Machine-learning estimates, not calculations

At the ML-estimated HSE06 level, a Nb_Al substitution next to substitutional silicon on the aluminum sublattice in zinc-blende AlAs shows a reaction energy gain for Nb_Al(+2) + Si_Al(+1) → Nb_Al–Si_Al(+3) of -0.64 eV.
At the ML-predicted HSE06 level, O on Sb's site next to interstitial O in zinc-blende GaSb shows a complex binding energy for total charge +1 of 0.83 eV.
According to ML-HSE06, Li at an Al site next to a Ta_Al substitution in wurtzite AlN (P63mc) has an equilibrium binding energy at mid-gap of 2.36 eV.
At the surrogate HSE06 level, a complex of substitutional S on the N site and one Co atom in an interstitial position at nearest-neighbour separation in h-BN (P63/mmc) shows a complex binding energy, S_N(+1) + Co_i(+1) → S_N–Co_i(+2) of -1.3 eV.